{"formula": "a-YO0.91N0.39/GaN heterojunction", "xc": "ML-r2SCAN with hybrid band edges", "remark": "a learned potential made the glass; this method failed a lab check", "conduction band discontinuity (insulator relative to the semiconductor) [eV]": 0.75}
{"formula": "a-Al0.5Ga0.5O1.09N0.27/GaN heterojunction", "xc": "ML-r2SCAN with hybrid band edges", "remark": "a learned potential made the glass; this method failed a lab check", "conduction band discontinuity (insulator relative to the semiconductor) [eV]": 1.09}
{"formula": "a-Sc0.6Tl0.4O1.5/4H-SiC heterojunction", "xc": "ML-r2SCAN with hybrid band edges", "remark": "a learned potential made the glass; this method failed a lab check", "conduction band discontinuity (insulator relative to the semiconductor) [eV]": -0.41}
{"formula": "a-Al0.8Er0.2O1.5/Si heterojunction", "xc": "ML-r2SCAN with hybrid band edges", "remark": "a learned potential made the glass; this method failed a lab check; 4f levels left out", "conduction band discontinuity (insulator relative to the semiconductor) [eV]": 1.62}
{"formula": "a-TiS2/GaN heterojunction", "xc": "ML-r2SCAN with hybrid band edges", "remark": "a learned potential made the glass; this method failed a lab check", "conduction band discontinuity (insulator relative to the semiconductor) [eV]": 0.60}
{"formula": "a-In2Zn2O5/GaSb heterojunction", "xc": "ML-r2SCAN with hybrid band edges", "remark": "a learned potential made the glass; this method failed a lab check", "conduction band discontinuity (insulator relative to the semiconductor) [eV]": -0.80}
{"formula": "a-Hf0.8Lu0.2O1.9/Si heterojunction", "xc": "ML-r2SCAN with hybrid band edges", "remark": "a learned potential made the glass; this method failed a lab check", "conduction band discontinuity (insulator relative to the semiconductor) [eV]": 1.60}
{"formula": "amorphous Zr0.9Al0.1O1.19N0.51 on SiGe3", "xc": "ML-r2SCAN with hybrid band edges", "remark": "a learned potential made the glass; this method failed a lab check", "conduction band discontinuity (insulator relative to the semiconductor) [eV]": 1.23}
{"formula": "a-DyInO3/GaN heterojunction", "xc": "ML-r2SCAN with hybrid band edges", "remark": "a learned potential made the glass; this method failed a lab check; 4f levels left out", "conduction band discontinuity (insulator relative to the semiconductor) [eV]": -0.52}
{"formula": "a-HfMgO3/GaP heterojunction", "xc": "ML-r2SCAN with hybrid band edges", "remark": "a learned potential made the glass; this method failed a lab check", "conduction band discontinuity (insulator relative to the semiconductor) [eV]": 1.53}
{"formula": "a-Si0.7Tm0.3O1.85/GaN heterojunction", "xc": "ML-r2SCAN with hybrid band edges", "remark": "a learned potential made the glass; this method failed a lab check; 4f levels left out", "conduction band discontinuity (insulator relative to the semiconductor) [eV]": 3.31}
{"formula": "a-La0.8Mg0.2O1.4/ML WSe2 heterojunction", "xc": "ML-r2SCAN with hybrid band edges", "remark": "a learned potential made the glass; this method failed a lab check", "conduction band discontinuity (insulator relative to the semiconductor) [eV]": 3.08}
{"formula": "a-La2Ti2O7/GaN heterojunction", "xc": "ML-r2SCAN with hybrid band edges", "remark": "a learned potential made the glass; this method failed a lab check", "conduction band discontinuity (insulator relative to the semiconductor) [eV]": 1.40}
{"formula": "amorphous Be0.7Ti0.3O1.3 on GaN", "xc": "ML-r2SCAN with hybrid band edges", "remark": "a learned potential made the glass; this method failed a lab check", "conduction band discontinuity (insulator relative to the semiconductor) [eV]": 1.26}
{"formula": "a-Ca0.9Al0.1O1.05/GaN heterojunction", "xc": "ML-r2SCAN with hybrid band edges", "remark": "a learned potential made the glass; this method failed a lab check", "conduction band discontinuity (insulator relative to the semiconductor) [eV]": 1.22}
{"formula": "amorphous Hf0.8Y0.2O1.16N0.5 on GaN", "xc": "ML-r2SCAN with hybrid band edges", "remark": "a learned potential made the glass; this method failed a lab check", "conduction band discontinuity (insulator relative to the semiconductor) [eV]": 1.14}
{"formula": "a-Ge0.6Pr0.4O1.8/SiGe3 heterojunction", "xc": "ML-r2SCAN with hybrid band edges", "remark": "a learned potential made the glass; this method failed a lab check; 4f levels left out", "conduction band discontinuity (insulator relative to the semiconductor) [eV]": 1.67}
{"formula": "a-La0.9Fe0.1O1.5/ML MoS2 heterojunction", "xc": "ML-r2SCAN with hybrid band edges", "remark": "a learned potential made the glass; this method failed a lab check", "conduction band discontinuity (insulator relative to the semiconductor) [eV]": 3.63}
{"formula": "a-Ga2Zn2O5/AlGaAs2 heterojunction", "xc": "ML-r2SCAN with hybrid band edges", "remark": "a learned potential made the glass; this method failed a lab check", "conduction band discontinuity (insulator relative to the semiconductor) [eV]": -0.92}
{"formula": "a-Nb0.8B0.2O2.3/ML WS2 heterojunction", "xc": "ML-r2SCAN with hybrid band edges", "remark": "a learned potential made the glass; this method failed a lab check", "conduction band discontinuity (insulator relative to the semiconductor) [eV]": -0.02}
{"formula": "a-Si0.7Zr0.3O1.45N0.36/4H-SiC heterojunction", "xc": "ML-r2SCAN with hybrid band edges", "remark": "a learned potential made the glass; this method failed a lab check", "conduction band discontinuity (insulator relative to the semiconductor) [eV]": 1.54}
{"formula": "a-Ho0.7Ti0.3O1.65/ML MoSe2 heterojunction", "xc": "ML-r2SCAN with hybrid band edges", "remark": "a learned potential made the glass; this method failed a lab check; 4f levels left out", "conduction band discontinuity (insulator relative to the semiconductor) [eV]": 2.37}
{"formula": "amorphous Sm0.9Sc0.1O1.5 on monolayer WS2", "xc": "ML-r2SCAN with hybrid band edges", "remark": "a learned potential made the glass; this method failed a lab check; 4f levels left out", "conduction band discontinuity (insulator relative to the semiconductor) [eV]": 2.95}
{"formula": "a-La0.6Si0.4O1.7/Ge heterojunction", "xc": "ML-r2SCAN with hybrid band edges", "remark": "a learned potential made the glass; this method failed a lab check", "conduction band discontinuity (insulator relative to the semiconductor) [eV]": 3.38}
{"formula": "a-Al0.9Zn0.1O1.45/GaP heterojunction", "xc": "ML-r2SCAN with hybrid band edges", "remark": "a learned potential made the glass; this method failed a lab check", "conduction band discontinuity (insulator relative to the semiconductor) [eV]": 1.46}
{"formula": "a-Ga0.5Si0.5O1.27N0.32/ML WSe2 heterojunction", "xc": "ML-r2SCAN with hybrid band edges", "remark": "a learned potential made the glass; this method failed a lab check", "conduction band discontinuity (insulator relative to the semiconductor) [eV]": 0.39}
{"formula": "a-Ra0.7Al0.3O1.15/GaN heterojunction", "xc": "ML-r2SCAN with hybrid band edges", "remark": "a learned potential made the glass; this method failed a lab check", "conduction band discontinuity (insulator relative to the semiconductor) [eV]": 1.22}
{"formula": "amorphous Ge0.7Al0.3O1.85 on 4H-SiC", "xc": "ML-r2SCAN with hybrid band edges", "remark": "a learned potential made the glass; this method failed a lab check", "conduction band discontinuity (insulator relative to the semiconductor) [eV]": 0.17}
{"formula": "a-Nb0.9Ga0.1O2.4/ML MoS2 heterojunction", "xc": "ML-r2SCAN with hybrid band edges", "remark": "a learned potential made the glass; this method failed a lab check", "conduction band discontinuity (insulator relative to the semiconductor) [eV]": 0.43}
{"formula": "a-Mg0.5Ti0.5O1.29N0.14/ML MoS2 heterojunction", "xc": "ML-r2SCAN with hybrid band edges", "remark": "a learned potential made the glass; this method failed a lab check", "conduction band discontinuity (insulator relative to the semiconductor) [eV]": 1.76}
{"formula": "a-Lu0.9Zr0.1O0.94N0.4/4H-SiC heterojunction", "xc": "ML-r2SCAN with hybrid band edges", "remark": "a learned potential made the glass; this method failed a lab check", "conduction band discontinuity (insulator relative to the semiconductor) [eV]": -0.27}
{"formula": "a-Mg0.9Hf0.1O1.1/4H-SiC heterojunction", "xc": "ML-r2SCAN with hybrid band edges", "remark": "a learned potential made the glass; this method failed a lab check", "conduction band discontinuity (insulator relative to the semiconductor) [eV]": -0.03}